* YScTe2SeS (No. 1), Te_Sc defect: ML-r2SCAN with HSE06 band edges (remark: further charges may be stable) (0/-) thermodynamic transition level above the valence band edge 0.5 eV
* Ir5ZnPd2B2 (iridium zinc palladium boride) (No. 127), Vac_Zn[0] defect, Zn-rich: ML-r2SCAN defect formation energy 2.2 eV
* intermetallic MgPd5Au6 (No. 71): ML-PBEsol+SOC room-temperature resistivity 5 μΩ·cm
* SrTi3SnS3 (Pm-3m), (111) surface: ML-RPBE Ead of H using RPBE -0.5 eV